Estimated by a model fitted to DFT

Within surrogate r2SCAN+rVV10, a film of TiSi2(010) [Fddd] on hexagonal Re(0001) is found to have an interface separation energy of 4.73 J/m^2.

Within surrogate r2SCAN+rVV10, a film of orthorhombic Cu3Ge(001) on hexagonal MoC(11-20) is found to have an interface separation energy of 3.24 J/m^2.

R-3m Sb(0001) on P6222 NbGe2(0001) was studied in surrogate r2SCAN+rVV10, where its interface separation energy equals 1.14 J/m^2.

a film of rhombohedral RbTmS2(10-11) on rhombohedral Sr2NBr(10-11) was studied in surrogate r2SCAN+rVV10, where its interface separation energy equals 0.82 J/m^2.

a film of tetragonal Co2B(101) on tetragonal TiAl(101) was studied in surrogate r2SCAN+rVV10, where its interface separation energy equals 4.78 J/m^2.

Within surrogate r2SCAN+rVV10, a film of orthorhombic Ag3Sn(001) on orthorhombic CsS(101) (remark: this method failed a lab check: work of separation) is found to have an interface separation energy of 0.42 J/m^2.

a film of tetragonal SrTiN2(001) on rhombohedral NaErS2(0001) was studied in surrogate r2SCAN+rVV10, where its interface separation energy equals 0.74 J/m^2.

Pm-3m HoMg(100) on Pca21 ZrO2(100) was studied in surrogate r2SCAN+rVV10 (remark: this method failed a lab check: work of separation), where its interface separation energy equals 2.85 J/m^2.